Rough figures, taken from calculations and perturbed at random

Within approximate HSE06, a nearest-neighbor pair of Y in place of one Hf atom and substitutional Lu on the Hf sublattice in monoclinic HfO2 in P21/c is found to have a binding energy (positive if they attract) (Lu_Hf(-1) + Y_Hf(-1) → Lu_Hf–Y_Hf(-2)) of -0.04 eV.

The N_Si-F_i complex in diamond cubic Si in Fd-3m was studied in approximate HSE06, where its pair binding energy (N_Si(-1) + F_i(+1) → N_Si–F_i(0)) equals 1.97 eV.

The Mg_Si-N_C complex in 4H-SiC was studied in approximate HSE06, where its pair binding energy (Mg_Si(0) + N_C(+1) → Mg_Si–N_C(+1)) equals 1.44 eV.

Within approximate HSE06, substitutional Al on the Sc site directly beside N on the O sublattice in bixbyite Sc2O3 (remark: Al_Sc–N_O(+5) can rearrange into a lower defect; the host may rearrange around Al_Sc–N_O(+5)) is found to have a binding energy (positive if they attract) (Al_Sc(+1) + N_O(+4) → Al_Sc–N_O(+5)) of 0.13 eV.

An empty Sr lattice site paired with an empty Sr lattice site at nearest-neighbour distance in tetragonal SrTiO3 in I4/mcm was studied in approximate HSE06 (remark: sensitive to the host's soft mode; the perfect host can distort, which the reference lacks; the host may rearrange around v_Sr–v_Sr(0); the host may rearrange around v_Sr(0)), where its binding energy when E_F lies at the host's own trapped hole's level equals 0.47 eV.

The C-on-Ge substitution as a nearest neighbour of C occupying one Ge site in diamond-cubic Ge in Fd-3m was studied in approximate HSE06, where its binding energy (positive if they attract) (C_Ge(0) + C_Ge(0) → C_Ge–C_Ge(0)) equals -1.19 eV.

The 1NN complex of the Hf-on-Al substitution with substitutional Hf on the Al site in θ-Al2O3 was studied in approximate HSE06 (remark: the host may rearrange around Hf_Al–Hf_Al(-1)), where its binding energy of the -1 complex equals 1.11 eV.

A complex of In at a Ga site and substitutional O on the N sublattice in wurtzite GaN in P63mc was studied in approximate HSE06, where its charge-conserving binding energy for In_Ga(0) + O_N(+1) → In_Ga–O_N(+1) equals 0.16 eV.

Within approximate HSE06, a nearest-neighbor pair of substitutional Sc on the Zr sublattice and Ge replacing a Zr atom in monoclinic ZrO2 (remark: the host may rearrange around Ge_Zr–Sc_Zr(+1); the host may rearrange around Sc_Zr(+1)) is found to have an equilibrium binding energy at the host's own trapped hole's level of 0.12 eV.

The nearest-neighbour configuration of Mo on the W sublattice and substitutional Cl on the S site in bulk 2H-WS2 was studied in approximate HSE06, where its binding energy (positive if they attract) (between neutral defects) equals 0.72 eV.

W at a Hf site next to an O vacancy in HfZrO4 in Pc (an ordered alloy) was studied in approximate HSE06, where its binding energy (positive if they attract) (between neutral defects) equals 1.2 eV.

A C_B substitution paired with a missing B atom in hexagonal BN was studied in approximate HSE06 (remark: v_B can rearrange into a lower defect), where its binding energy for all-neutral constituents equals 4.28 eV.